Output of a DFT surrogate for known or invented materials (not calculations)

Compound & Symmetry & Method & Result \\
\hline
Ba5Ta2O9Br2 & P63/mmc & ML-HSE06 hybrid DFT & electronic permittivity 3.3 \\
sodium yttrium orthosilicate (NaYSiO$_4$) & C2, #5 & ML-r2SCAN meta-GGA & electronic permittivity by r2SCAN 3.0 \\
Hf1 Nb2 O7 & Pa-3, #205 & ML-r2SCAN0 & electronic permittivity 2.9 \\
Ca1 O6 Si2 Zn1 & P1, #1 & ML-r2SCAN meta-GGA & electronic permittivity 2.9 \\